Estimates, from a fitted model

Columns: ML-estimated high-frequency relative permittivity; ML-estimated modulus of elasticity [GPa]
Er3Fe5O12 4.79 192
Cs3LaFe2F12 2.26 38.1
CuF 3.43 37.5
K0.03Na0.97Br 2.57 27.9
K4MnF6 1.93 47.6
tetragonal BaGd2O4 (I4/mmm, no. 139) 4.20 138
tetragonal In0.99Al0.01Te0.99 (I4/mcm, no. 140) 14.5 38.1
Al0.64In0.13B0.0138Ga0.2162N 4.56 269
Sc2S2Te 8.4 79
MnNaGaSb2 11.8 41.0
K5Yb3SnSb6 8.7 31.1
Mg0.91Fe0.09O 3.12 272
Zn0.02Ga0.99P0.98Se0.01 9.1 132
SrI1.98Cl0.02 3.63 23.1
Ca3Fe2GeSi2 17.2 103
Al0.64In0.0975C0.0325Ga0.23N 4.50 261